Estimated by a model fitted to DFT

{"formula": "zinc-blende CdTe", "case": "Cl on Te's site next to interstitial K", "xc": "surrogate HSE06", "remark": "shallow levels aren't counted", "ε(+2/0) above the valence band maximum [eV]": 1.39}
{"formula": "ZnO", "case": "Fe(i)(+2), wurtzite", "xc": "surrogate HSE06", "activation energy for migration [eV]": 0.9}
{"formula": "HfZrO4", "sg": "Pc", "case": "Sc on Zr's site next to interstitial Fe, an ordered alloy", "xc": "ML-estimated HSE06", "remark": "shallow levels aren't counted", "position of the +2/+1 level above the VBM [eV]": 2.1}
{"formula": "rutile GeO2", "sg": "P42/mnm", "case": "S on O's site next to a vacancy of Ge", "xc": "ML-HSE06", "binding energy (positive if they attract) (between neutral defects) [eV]": 4.23}